Crystal, Symmetry, Functional, Remark, Result
Al3GdGe3Se3S9, "Cc, no. 9", ML-r²SCAN, -, mean lattice thermal conductivity with one isotope of each element at 300 K by the Boltzmann equation in r2SCAN 0.8 W/(m K)
SnLa2S5, "I4/mmm, no. 139", ML-r2SCAN+rVV10, without LO-TO splitting, top optical phonon 327 cm-1
CaZr2C, P63/mmc, ML-r²SCAN, -, energy of formation -0.4 eV/atom
Au5Ru3, "Pmn21, no. 31", ML-r²SCAN, -, energy of formation 0.2 eV/atom